Estimated by a model fitted to DFT

Task: estimate the surrogate r2SCAN+rVV10 result for Fm-3m Pt(100) on Fd-3m SrPd2(111).
Answer: separation work 3.04 J m⁻²

Q: What does surrogate r2SCAN+rVV10 give for PdSb₂ (100) [Pa3̄] on a RbLaSe₂ (101̄4) [R3̄m] substrate (remark: this method failed a lab check: work of separation)?
A: The separation work is 0.54 J m⁻².

Task: estimate the surrogate r2SCAN+rVV10 result for V(110) on NaTaO3(010) (orthorhombic perovskite structure) (remark: this method failed a lab check: a work of adhesion's change between two substrates).
Answer: ideal work of separation (W_sep) 1.23 J m⁻²

Task: estimate the surrogate r2SCAN+rVV10 result for Zr (0001) on a MoB (110) substrate (remark: this method has passed no lab check, and failed one on pairs that react).
Answer: ideal work of separation (W_sep) 4.38 J m⁻²

Task: estimate the surrogate r2SCAN+rVV10 result for I4/mcm CuAl2(211) on F-43m ZnTe(110) (remark: this method failed a lab check: work of separation).
Answer: separation work 0.74 J m⁻²

Task: estimate the surrogate r2SCAN+rVV10 result for FePt (001) [P4/mmm] on a Ni (100) [Fm3̄m] substrate.
Answer: separation work 4.39 J m⁻²

Q: What does surrogate r2SCAN+rVV10 give for Fm-3m Yb(111) on Imma Ca3GeO(110) (remark: this method failed a lab check: work of separation)?
A: The separation work is 1.32 J m⁻².

Q: What does surrogate r2SCAN+rVV10 give for Ta₂B (001) [I4/mcm] on a SrNb₄O₆ (001) [P4/mmm] substrate?
A: The separation work is 3.21 J m⁻².

Q: What does surrogate r2SCAN+rVV10 give for CoGe₂ (201) [Cmce] on a TaB₂ (0001) [P6/mmm] substrate?
A: The separation work is 4.31 J m⁻².

Task: estimate the surrogate r2SCAN+rVV10 result for V₃B₂ (201) [P4/mbm] on a Hf₃AlN (001) [Cmcm] substrate.
Answer: separation work 3.98 J m⁻²

Task: estimate the surrogate r2SCAN+rVV10 result for NiAl (110) on a PtSi (210) substrate (remark: this method has passed no lab check, and failed one on pairs that react).
Answer: ideal work of separation (W_sep) 2.5 J m⁻²

Q: What does surrogate r2SCAN+rVV10 give for Pm-3m ScPt(110) on P6/mmm YB2(11-20)?
A: The separation work is 2.59 J m⁻².

Q: What does surrogate r2SCAN+rVV10 give for AgAlSe₂ (110) [I4̄2d] on a MgMoO₄ (110) [C2/m] substrate?
A: The separation work is 0.57 J m⁻².

Q: What does surrogate r2SCAN+rVV10 give for FeAl₆ (001) [Cmcm] on a Sr (101̄0) [P6₃/mmc] substrate?
A: The separation work is 1.77 J m⁻².

Q: What does surrogate r2SCAN+rVV10 give for LaAlO₃ (112̄0) [R3̄c] on an AlGaN₂ (100) [Pmc2₁] [wurtzite (11-20)] substrate?
A: The separation work is 2.24 J m⁻².

Task: estimate the surrogate r2SCAN+rVV10 result for C2/m Ni3Sn4(20-1) on Pnma MoO3(100) (remark: this method failed a lab check: work of separation).
Answer: separation work 0.8 J m⁻²

Q: What does surrogate r2SCAN+rVV10 give for Na (110) on a rutile-type TiO₂ (100) substrate (remark: this method failed a lab check: a work of adhesion's change between two substrates)?
A: The ideal work of separation (W_sep) is 1.15 J m⁻².

Task: estimate the surrogate r2SCAN+rVV10 result for Ru₅Si₃ (100) [Pbam] on a Cu₃Al (001) [Pmmn] substrate.
Answer: separation work 3.81 J m⁻²

Q: What does surrogate r2SCAN+rVV10 give for MoS₂ (0001) [R3m] on a Ba₃V₂O₈ (0001) [R3̄m] substrate?
A: The separation work is 0.32 J m⁻².

Q: What does surrogate r2SCAN+rVV10 give for P-3m1 NiTe2(0001) on R-3m CdCl2(0001) (remark: this method failed a lab check: work of separation)?
A: The separation work is 0.27 J m⁻².

Q: What does surrogate r2SCAN+rVV10 give for Rh (100) [Fm3̄m] on a ZrMo₂ (111) [Fd3̄m] substrate?
A: The separation work is 6.04 J m⁻².

Q: What does surrogate r2SCAN+rVV10 give for Ag (110) [Fm3̄m] on a K₂Se (110) [Fm3̄m] substrate (remark: this method failed a lab check: work of separation)?
A: The separation work is 0.68 J m⁻².

Task: estimate the surrogate r2SCAN+rVV10 result for P-6m2 WN(10-10) on P63/mmc Tm(10-11).
Answer: separation work 3.75 J m⁻²

Q: What does surrogate r2SCAN+rVV10 give for ScGe (111) [Cmcm] on a Cu₃Au (100) [Pm3̄m] substrate?
A: The separation work is 2.68 J m⁻².